Machine-learning estimates, not calculations

According to surrogate r²SCAN+rVV10, cubic Si (111) with an orthorhombic Ag$_3$PSe$_4$ (010) overlayer has an ideal work of separation of 1.71 J/m^2. At the surrogate r²SCAN+rVV10 level, monoclinic XeF$_3$ (10$\bar{1}$) with a cubic RuAl (111) overlayer (remark: this method failed a lab check: work of separation) shows an ideal work of separation of 5.27 J/m^2. At the surrogate r²SCAN+rVV10 level, the LaPO$_4$ (001) (monazite structure)/Ce (001) interface (remark: this method failed a lab check: a work of adhesion's change between two substrates) shows an ideal work of separation of 1.19 J/m^2. According to surrogate r²SCAN+rVV10, tetragonal Pd$_4$S (100) with a ZrSi2-type HfGe$_2$ (001) overlayer has an ideal work of separation of 3.62 J/m^2. According to surrogate r²SCAN+rVV10, tetragonal Ga$_2$AsP (100) [zincblende (110)] with a cubic Pd$_3$Sn (111) overlayer (remark: this method failed a lab check: work of separation) has an ideal work of separation of 1.57 J/m^2. According to surrogate r²SCAN+rVV10, orthorhombic ScSi (001) with a monoclinic CoGe (110) overlayer has an ideal work of separation of 2.99 J/m^2. According to surrogate r²SCAN+rVV10, orthorhombic InPO$_4$ (010) with a chalcopyrite CaGeN$_2$ (110) overlayer has an ideal work of separation of 0.83 J/m^2. According to surrogate r²SCAN+rVV10, hexagonal Al$_5$C$_3$N (0001) with a cubic YPd$_3$ (100) overlayer (remark: this method failed a lab check: work of separation) has an ideal work of separation of 2.31 J/m^2.